* Zn3Si2O7 (Cmc21), (100) surface: ML-DFT (r2SCAN) ionization potential 6.53 eV
* orthorhombic Cr7Sn2TeW14 (Ama2): ML-DFT (r2SCAN) shear modulus 106 GPa
* hexagonal titanium (P63/mmc), dilute Ag impurity: ML-DFT (r2SCAN) heat of solution from its element 0.43 eV
* cubic TiRu(110)/tetragonal LaOF(001) Schottky contact: ML-r2SCAN+rVV10 with HSE06 band edges (remark: this method failed a lab check) electron barrier 2.71 eV
* CuFe (Pm-3m), neutral Cu vacancy, Cu-rich: ML-DFT (r2SCAN) formation energy 1.16 eV
* monoclinic Ge8H8ErNO9 (Cc): ML-r2SCAN+rVV10 hole mass 5.8 m_e
* rhombohedral La3InO6 (R3): ML-DFT (r2SCAN) static dielectric constant 18.6
* LaMgSi2NiHgP4 (Cmm2): ML-DFT (r2SCAN) shear modulus 39.7 GPa
* orthorhombic Y3Ge5(011) deposited on cubic BaSnO3(100): ML-r2SCAN+rVV10 (remark: this method failed a lab check) work of separation 2.20 J/m²
* monoclinic Na2HgSnTe2S2 (C2), (100) slab: ML-r2SCAN+rVV10 surface energy 0.31 J/m²
* tetragonal Fe2WO6 (P42/mnm): ML-DFT (r2SCAN) electronic permittivity by r2SCAN 6.95
* triclinic CsRbBrNO3 (P-1): ML-DFT (r2SCAN) hole mass 11.8 m_e
* amorphous As48Ge26Se26: ML-r2SCAN+rVV10 (remark: a learned potential made the glass) density 4.73 g/cm³
* rhombohedral Be2ScAuO6 (R-3): ML-DFT (r2SCAN) (remark: without LO-TO splitting) highest zone-center phonon frequency 891 cm⁻¹
* SrSnO3/Ba0.5Ca0.5TiO3 on PrScO3(001): an ML model of a dielectric-dependent hybrid + spin-orbit coupling (remark: this method failed a lab check) hole barrier from the first layer into the second -0.93 eV
* rhombohedral TaNb2CrW2 (R3m), (01-11) slab: ML-DFT (r2SCAN) work function 3.95 eV
* single-layer BiOBr/NbC(100): ML-r2SCAN+rVV10 unrelaxed work of separation 0.45 J/m²
* Ti3Pt7Au4 (Cmmm), (010) surface: ML-DFT (r2SCAN) surface energy 1.02 J/m²
* single-layer antimonene/Bi(01-12): ML-r2SCAN+rVV10 unrelaxed work of separation 0.34 J/m²
* cubic BaO(100) on tetragonal ZnF2(110): ML-r2SCAN+rVV10 with HSE06 band edges valence offset (film less substrate) 5.10 eV
* tetragonal Ca2MgPd3Sn4 (P-4m2): ML-DFT (r2SCAN) plasma frequency 5.11 eV
* rhombohedral CaZr4P5 (R-3m): ML-DFT (r2SCAN) formation energy -1.52 eV per atom
* SrZr0.25Hf0.75O3/Ba0.5Sr0.5Sn0.5Ti0.5O3 on Sr0.5Pb0.5SnO3(001): an ML model of a dielectric-dependent hybrid + spin-orbit coupling (remark: this method failed a lab check) electron barrier from the first layer into the second -1.06 eV
* monoclinic Sr3Li4CaAl12N16 (P21), (102) slab: ML-r2SCAN+rVV10 surface energy 1.71 J/m²